Machine-learning estimates, not calculations

Crystal & Symmetry & Case & Theory & Result \\
\hline
Si & - & defect pair of a vanadium interstitial and Ti at a substitutional site & ML-HSE06 & binding energy (positive if they attract) (Ti_Si(0) + vanadium_i(+2) → Ti_Si–vanadium_i(+2)) 0.43 eV \\
monoclinic HfO2 & P21/c & La on Hf's site next to Si on O's site & ML-HSE06 & binding energy of the -1 complex 0.71 eV \\
zinc-blende CdTe & F-43m & nearest-neighbour configuration of an extra O atom between lattice sites and a single Te vacancy & ML-predicted HSE06 & complex binding energy with E_F at the valence band's top 0.59 eV \\
2H-WSe2 & P63/mmc & vacancy of W next to interstitial F & ML-estimated HSE06 & E_B (neutral) 0.96 eV \\
monoclinic ZrO2 & - & extra Cl atom between lattice sites paired with the N_O substitutional defect at nearest-neighbour distance & estimated HSE06 & binding energy (positive if they attract) (N_O(-1) + Cl_i(0) → N_O–Cl_i(-1)) 0.27 eV \\
HfZrO4 & Pc & Ca on Zr's site next to Zr on Hf's site, an ordered alloy & ML-HSE06 & equilibrium binding energy at the conduction band's bottom -0.25 eV \\
rutile TiO2 & - & Zn substituting for Ti paired with a F interstitial & ML-estimated HSE06 & energy gain upon Zn_Ti(-2) + F_i(-1) → Zn_Ti–F_i(-3) 0.04 eV \\
α-Al2O3 & - & Cu at a site normally held by Al next to Ga on the Al sublattice & ML-estimated HSE06 & E_B (neutral) 0.09 eV \\